Approximate values from a learned model (not calculations)

Q: What does ML-DFT-r2SCAN give for W19MoSi4 (P4mm, no. 99)?
A: The reflectance at the dip is 52 %.

Q: What does ML-r2SCAN+rVV10 give for CaY4Ta5Sb24Se27 (P3m1, no. 156)?
A: The reflectance at the dip is 40 %.

Q: What does ML-DFT-r2SCAN give for Ni2Be3Si (P-3m1)?
A: The reflectance at the dip is 40 %.

Task: estimate the ML-DFT-r2SCAN result for Ca2Ga5CoPd (P3m1, no. 156).
Answer: reflectance at the dip 47 %

Q: What does ML-DFT-r2SCAN give for BiPdAu (C2/m, no. 12)?
A: The reflectance at the dip is 56 %.

Task: estimate the ML-DFT-r2SCAN result for Ni3Sb2Se2 (C2/m).
Answer: reflectance at the dip 49 %

Task: estimate the ML-DFT-r2SCAN result for AuSSb (P4/nmm, no. 129).
Answer: reflectance at the dip 48 %

Task: estimate the ML-r2SCAN+U result for Ba4Ta3VO12 (P21).
Answer: reflectance at the dip 6 %